All results below come from a machine-learned surrogate that estimates what the named method would give; none is a calculation or measurement. Some random noise has been added.

System: a vacancy of La next to interstitial Ti in hexagonal La2O3 (P-3m1); functional: ML-predicted HSE06 hybrid DFT; association energy (energy cost of separating the pair) for neutral defects: 8.9 eV.
Question: For the Y-Au pair (YGe–AuGe) in zincblende SiGe (F4̄3m, atomically ordered alloy), what is the binding energy Eb (neutral pair from neutral constituents, > 0 is attractive) in ML-predicted HSE06 hybrid DFT? Answer: about 1.22 eV.
At the ML-predicted HSE06 hybrid DFT level, the binding energy of the added interstitial for the TeV complex in Si with interstitial nitrogen attached (remark: all defects neutral) is 3.99 eV.
ML-predicted HSE06 hybrid DFT predicts the association energy (positive means attraction) for neutral defects for a pair made of Cl in an interstitial position and Cd at the Zn position (Cl_i–Cd_Zn) in cubic ZnS to be 0.84 eV.
Based on ML-predicted HSE06 hybrid DFT, the binding energy (positive if they attract) (between neutral defects) for Al on the Si site paired with Li on the Ge site in zinc-blende SiGe (ordered mixed crystal) is estimated at 1.3 eV.
We report the ML-predicted HSE06 hybrid DFT binding energy (positive if they attract) (between neutral defects) for a defect pair of ruthenium at a substitutional site and phosphorus at a substitutional site (Ru_Ge–P_Ge) in α-Ge as 1.69 eV.
For the E$_{bind}$ (neutral pair from neutral constituents, > 0 is attractive) of the (As$_{O}$–Ni$_{i}$) defect complex in hafnon (HfSiO$_4$), ML-predicted HSE06 hybrid DFT yields 5.0 eV.
With exchange and correlation described by ML-predicted r2SCAN meta-GGA, the segregation energy (minimum dopant energy over interface sites minus its energy within the semiconductor) for a single zinc interstitial located at the Si(001)/TaS2 boundary (remark: an idealized interface) is -3.1 eV.
For a film of Cu(001) on N-terminated TaN(10-12) (tungsten carbide type) with 2.2 carbon atoms per square nanometre at the interface (remark: this method has passed no lab check, and failed one on pairs that react), the ML-predicted r2SCAN+rVV10 relaxed separation work (lower of the values for leaving the impurity on the film or on the substrate) is 2.1 J m-2.
In the ML-predicted r2SCAN+rVV10 description of the Rh(001)/Ga2O3(11-20) (corundum type) interface with 13.0 boron atoms per square nanometre (remark: this method failed a lab check: a work of adhesion's change between two substrates), the work of separation (relaxed separated slabs minus the joined interface, per unit area, with the impurity on its preferred side) is about 2.6 J m-2.
Note on the phosphorus-on-Ge substitution at an interface site in the Ca5Ge3 (relaxed from COD 1525750)/Ge(001) stack (remark: an idealized interface): segregation energy (best interface site versus semiconductor bulk, negative values favour pile-up) with ML-predicted r2SCAN meta-GGA is -1.6 eV.
